Estimated by a model fitted to DFT

Within ML-predicted hybrid DFT (HSE06), the Cl$_{As}$–O$_{i}$ pair in ZB gallium arsenide (remark: shallow levels aren't counted) is found to have a trap level E$_{t}$ − E$_{v}$ (+2/0) of 0.92 eV.
The N$_{O}$–Zn$_{Mg}$ pair in B1 magnesium oxide was studied in estimated hybrid DFT (HSE06) (remark: shallow levels aren't counted), where its trap level E$_{t}$ − E$_{v}$ (+1/0) equals 1.21 eV.
Within surrogate hybrid DFT (HSE06), F on O's site next to W on La's site in hexagonal La2O3 in P-3m1 (remark: shallow levels aren't counted) is found to have a trap level E$_{t}$ − E$_{v}$ (+1/0) of 4.36 eV.
Within ML-hybrid DFT (HSE06), Lu on In's site next to Zn on In's site in bixbyite In2O3 in Ia-3 (remark: shallow levels aren't counted) is found to have a trap level E$_{t}$ − E$_{v}$ (0/-1) of 0.9 eV.
The Ba$_{Hf}$–V$_{Hf}$ pair in monoclinic hafnium oxide in P2$_{1}$/c was studied in ML-predicted hybrid DFT (HSE06) (remark: shallow levels aren't counted), where its trap level E$_{t}$ − E$_{v}$ (-4/-6) equals 3.08 eV.
Within ML-hybrid DFT (HSE06), the As$_{Si}$–Cu$_{i}$ pair in diamond cubic silicon in Fd-3m (remark: shallow levels aren't counted) is found to have a trap level E$_{t}$ − E$_{v}$ (+1/0) of 0.76 eV.
Within ML-hybrid DFT (HSE06), a vacancy of N next to interstitial K in Si2N2O in Cmc21 (remark: shallow levels aren't counted) is found to have a trap level E$_{t}$ − E$_{v}$ (0/-1) of 5.2 eV.
Within surrogate hybrid DFT (HSE06), the Ca$_{Zr}$–Fe$_{Hf}$ pair in ordered Hf$_{0.5}$Zr$_{0.5}$O$_{2}$ in Pc (compositionally ordered alloy) (remark: shallow levels aren't counted) is found to have a trap level E$_{t}$ − E$_{v}$ (0/-1) of 1.05 eV.
Within estimated hybrid DFT (HSE06), Hf on Al's site next to interstitial C in θ-Al2O3 in C2/m (remark: shallow levels aren't counted) is found to have a trap level E$_{t}$ − E$_{v}$ (+2/+1) of 2.27 eV.
Within estimated hybrid DFT (HSE06), the Na$_{Ga}$–P$_{N}$ pair in α-gallium nitride (remark: shallow levels aren't counted) is found to have a trap level E$_{t}$ − E$_{v}$ (0/-1) of 1.18 eV.
Within surrogate hybrid DFT (HSE06), the La$_{Ga}$–V$_{Ga}$ pair in monoclinic gallium oxide (remark: shallow levels aren't counted) is found to have a trap level E$_{t}$ − E$_{v}$ (-1/-2) of 2.25 eV.
Within surrogate hybrid DFT (HSE06), the Ga$_{Ge}$–Cr$_{i}$ pair in zinc-blende Si$_{0.5}$Ge$_{0.5}$ (compositionally ordered alloy) (remark: shallow levels aren't counted) is found to have a trap level E$_{t}$ − E$_{v}$ (+1/0) of 0.48 eV.
The Al$_{Ge}$–Sr$_{Ge}$ pair in rutile germanium dioxide was studied in ML-hybrid DFT (HSE06) (remark: shallow levels aren't counted), where its trap level E$_{t}$ − E$_{v}$ (+1/0) equals 0.53 eV.
Within ML-predicted hybrid DFT (HSE06), Ag on Si's site next to S on O's site in α-quartz SiO2 in P3221 (remark: shallow levels aren't counted) is found to have a trap level E$_{t}$ − E$_{v}$ (-1/-3) of 5.1 eV.
The F$_{Ge}$–Sn$_{Ge}$ pair in germanium-I was studied in ML-estimated hybrid DFT (HSE06) (remark: shallow levels aren't counted), where its trap level E$_{t}$ − E$_{v}$ (+1/0) equals 0.43 eV.
Within ML-hybrid DFT (HSE06), the Sb$_{C}$–C$_{i}$ pair in 4H-silicon carbide (remark: shallow levels aren't counted) is found to have a trap level E$_{t}$ − E$_{v}$ (+1/0) of 2.01 eV.